Estimates from a network trained on simulations (not simulated directly)

Crystal  Space group  System  Method  Remark  Result
cubic BaS  Fm-3m  V(S) defect  ML-DD-RSH-CAM  further charges may be stable  charge-state transition level (0/+) referenced to the VBM 3.52 eV
trigonal Ba3Bi2MoO9  P-3m1  -  ML-DFT-r2SCAN  -  ε_inf 6.71
interface of InAs0.5625P0.4375 with In0.875Ga0.125As0.25P0.75 grown on InP(001)  -  -  ML-HSE06 with spin–orbit coupling  this method failed a lab check  conduction-band edge of In0.875Ga0.125As0.25P0.75 above that of InAs0.5625P0.4375 0.16 eV
non-crystalline La–Ta–Y–Si–O (14.3 at.% La, 11.5 at.% Ta, 5.9 at.% Y, 3.1 at.% Si and 65.2 at.% O)  -  -  ML-DFT-r2SCAN  a learned potential made the glass  static relative permittivity εr 19.8
Ra3AcHf2Zr2O12  Pn-3m  -  ML-DFT-r2SCAN  -  E_form -3.52 eV/atom
monoclinic Mg3FeInN4  Pc  -  ML-DFT-r2SCAN  -  static dielectric constant κ 13.2
Sn2InCrO4  P-3m1  -  ML-r2SCAN+rVV10  -  bulk modulus K 123 GPa
Sr4VP7Pb4O32  C2/m  (101) surface  ML-DFT-r2SCAN  -  surface energy per unit area 0.64 J/m^2
tetragonal ordered AlSb0.75As0.25 (102) surface  I-42m  -  an ML model of the study of adsorption in HSE06 (starting from r2SCAN+rVV10's structures)  -  Ead of S using HSE06 -0.35 eV
LaIr2 on top of InGaAs2(110)  -  -  ML-r2SCAN with HSE06 band edges  this method failed a lab check  electron barrier height -0.14 eV
Y2Sc4BiBS12  R3  -  ML-DFT-r2SCAN  -  effective mass of electrons 1.69 m0
hexagonal ZrTi2O3  P-62m  (Zr_Ti + Ti_Zr) defect complex, charge: 0  ML-r2SCAN+U  -  E_f (close antisite pair) 1.16 eV
orthorhombic ZrRuSi2  Pnma  -  ML-DFT-r2SCAN  -  bulk modulus K 184 GPa
monoclinic SrV3Cd3AsO14  C2/m  Al(i) defect  an ML model of the study of a defect (r2SCAN, against HSE06's band edges)  further charges may be stable  defect formation energy (DFE) with EF at the center of the band gap, under defect-favoring growth conditions 1.91 eV
non-crystalline Si–La–O (21.1 at.% Si, 14.7 at.% La and 64.2 at.% O)  -  -  ML-DFT-r2SCAN  a learned potential made the glass  estimated energy gap including band tails 4.56 eV
amorphous Ge30Si10Te60  -  -  ML-DFT-HSE06  a learned potential made the glass  estimated bandgap without tail states 1.33 eV